# Neural-network predictions for real and hypothetical materials (not first-principles results)

Within ML-r2SCAN+U, LiCoSO$_{5}$Au (No. 8) is found to have a band gap pressure coefficient of -2 meV/GPa.
Within ML-r2SCAN, SiPd$_{2}$Pt$_{2}$O$_{2}$ (No. 156) is found to have an ε″(633 nm) of 12.6.
Ru$_{4}$Ta$_{3}$Si (No. 47) was studied in ML-r2SCAN, where its electrical resistivity times electron MFP equals 12.6 ×10⁻¹⁶ Ω m².
RhPdRbF$_{6}$ (No. 149) was studied in ML-r2SCAN shifted to the HSE06 gap, where its refractive index for 589 nm light polarised normal to the c axis equals 1.67.
PbSe(110) [Fm$\bar{3}$m] on top of AgTaF$_{6}$(001) [P4$_{2}$/mcm], coincidence cell 3 was studied in ML-r2SCAN+rVV10, where its shortest nearest-neighbor distance across the interface equals 2.56 angstrom.
PtSbP (No. 14) was studied in ML-r2SCAN, where its width of the widest forbidden frequency range between phonon bands equals 62 1/cm.
Within ML-r2SCAN, V$_{4}$NbCo (No. 65) is found to have a K/G of 2.56.
Within ML-r2SCAN, Pt$_{5}$Mn (No. 65) is found to have a fractional change in magnetic moment per fractional change in volume of 0.48.